At the ML-r²SCAN level, orthorhombic BaIrAs4(0 1 1) [Pmma] shows a work function of 3.90 eV.
According to ML-r²SCAN+rVV10, the RuO2(110)/SnSe2(0001) interface (remark: this method failed a lab check) has an ideal work of separation of 0.39 J/m2.
According to ML-r²SCAN, quasi-harmonic to first order, Ca2Pd12Cd2BN [P-4m2] has a mean linear thermal expansion coefficient at 300 K from r2SCAN of 12.5 ppm/°C.
According to ML-r²SCAN+rVV10, amorphous B0.73Sr0.27OxNy (N/(N+O) = 0.47) (remark: a learned potential made the glass) has a mass density (ρ) of 3.01 g/cc.